Estimated by a model fitted to DFT

Calculations on F-43m CdS(100) on Fm-3m BaO(100) with surrogate r2SCAN+rVV10 yield a work of separation of 0.8 J/m².
With surrogate r2SCAN+rVV10, we obtain for Ni3C (11-23) on a K3AuO (110) substrate (remark: this method failed a lab check: work of separation) a work of separation of 0.75 J/m².
Calculations on RbLuSe2 (0001) on a ZnSe (111)A substrate with surrogate r2SCAN+rVV10 yield a work of separation of 0.32 J/m².
Calculations on SrWO4 (112) on an YF3 (101) substrate with surrogate r2SCAN+rVV10 yield a work of separation of 1.18 J/m².